Estimates for ideal, clean interfaces

According to surrogate r2SCAN+rVV10, NiB (010) deposited on AlB2-type YSi$_2$ (10$\bar{1}$1) has a work of interfacial separation of 2.07 J m⁻².
According to surrogate r2SCAN+rVV10, Fm-3m ScB12(111) on Pnma TcP3(100) (remark: this method failed a lab check: work of separation) has a work of interfacial separation of 2.94 J m⁻².
According to surrogate r2SCAN+rVV10, Cr (100) deposited on Nb$_3$Te (110) has a work of interfacial separation of 4.01 J m⁻².
At the surrogate r2SCAN+rVV10 level, LiTl (100) deposited on TiGa$_3$ (112) shows a work of interfacial separation of 1.41 J m⁻².
According to surrogate r2SCAN+rVV10, Os (0001) deposited on Ti$_3$O (0001) has a work of interfacial separation of 6.29 J m⁻².
According to surrogate r2SCAN+rVV10, InGaO$_3$ (0001) deposited on CsAu (110) has a work of interfacial separation of 0.73 J m⁻².
At the surrogate r2SCAN+rVV10 level, CuAl$_2$ (110) deposited on Pt$_3$Si (110) shows a work of interfacial separation of 3.64 J m⁻².
At the surrogate r2SCAN+rVV10 level, MgAl$_2$Se$_4$ (0001) deposited on CdCl$_2$ (0001) shows a work of interfacial separation of 0.23 J m⁻².
At the surrogate r2SCAN+rVV10 level, CuAu (110) deposited on TiAl$_3$ (101) shows a work of interfacial separation of 3.25 J m⁻².
According to surrogate r2SCAN+rVV10, LaRu$_2$ (100) deposited on Cu$_2$ZnSnSe$_4$ (100) (remark: this method failed a lab check: work of separation) has a work of interfacial separation of 2.6 J m⁻².
At the surrogate r2SCAN+rVV10 level, Au (001) on B-terminated TiB$_2$ (0001) (aluminium diboride type) (remark: this method has passed no lab check, and failed one on pairs that react) shows a work of separation (WoS) of 2.94 J m⁻².
At the surrogate r2SCAN+rVV10 level, TlErS$_2$ (0001) deposited on Fe$_2$O$_3$ (0001) shows a work of interfacial separation of 0.44 J m⁻².